Estimated by a model fitted to DFT

polar orthorhombic hafnium oxide (space group Pca2_1, orthorhombic), complex of a tungsten dopant on a hafnium site and an arsenic dopant on a hafnium site by ML-HSE06 (remark: shallow levels aren't counted) → (-3/-4) CTL above the VBM 5.21 eV
HZO (HfZrO4) (space group Pc, monoclinic), complex of the copper interstitial and hafnium on the zirconium site, ordered arrangement of the alloy atoms by surrogate HSE06 (remark: shallow levels aren't counted) → (-1/-2) CTL above the VBM 5.31 eV
2H-MoS2 (space group P63/mmc), Cu on Mo's site next to Te on S's site by ML-HSE06 (remark: shallow levels aren't counted) → (0/-1) CTL above the VBM 0.29 eV